Estimates for ideal, clean interfaces

{"compound": "PtAl(110) [P2_13]/AlInAs2(100) [P-4m2] [zincblende (110)] junction", "method": "ML-estimated r2SCAN+rVV10", "remark": "this method failed a lab check: work of separation", "work of separation [J/m^2]": 1.84}
{"compound": "AlN(0001)B [P6_3mc]/La2O2S(0001) [P-3m1] junction", "method": "ML-estimated r2SCAN+rVV10", "work of separation [J/m^2]": 1.61}
{"compound": "SrZn2As2(0001) [P-3m1]/HfO2(100) [P4_2/nmc] junction", "method": "ML-estimated r2SCAN+rVV10", "work of separation [J/m^2]": 1.22}
{"compound": "Y(0001)/diamond-structured C(001) interface", "method": "ML-estimated r2SCAN+rVV10", "remark": "this method failed its lab check", "work of separation [J/m^2]": 4.32}